Output of a DFT surrogate:

We ran ML-r²SCAN on Dy3 O2 S4 Sc1 [Ia-3, no. 206] (calculated at 300 K) and found that its mode-heat-capacity-weighted average anharmonic linewidth as a percentage of frequency is 1.80. When Al7 As8 Te8 Y1 [Imm2, no. 44] (calculated at 300 K) is calculated with ML-r²SCAN+rVV10, the mode-heat-capacity-weighted average anharmonic linewidth as a percentage of frequency is 1.30. We ran ML-r²SCAN+U on pyrochlore In2Mn2O7 (calculated at 300 K) and found that its mode-heat-capacity-weighted average anharmonic linewidth as a percentage of frequency is 4.63. When paracelsian-type SrGa2Si2O8 (calculated at 300 K) is calculated with ML-r²SCAN, the mode-heat-capacity-weighted average anharmonic linewidth as a percentage of frequency is 1.95. We ran ML-r²SCAN on ordered Cs0.5Rb0.5Au [R-3m, no. 166] (calculated at 300 K) and found that its mode-heat-capacity-weighted average anharmonic linewidth as a percentage of frequency is 6.68. When C4 Ge1 O12 Si1 Sr2 [P21, no. 4] (calculated at 300 K) is calculated with ML-r²SCAN+U, the mode-heat-capacity-weighted average anharmonic linewidth as a percentage of frequency is 4.35. We ran ML-r²SCAN on Mg2CdZnS4 [I-42m] (at 300 K) and found that its mode-heat-capacity-weighted average anharmonic linewidth as a percentage of frequency is 1.05. When K3 O4 Rh1 [R3, no. 146] (calculated at 300 K) is calculated with ML-r²SCAN+U, the mode-heat-capacity-weighted average anharmonic linewidth as a percentage of frequency is 4.70.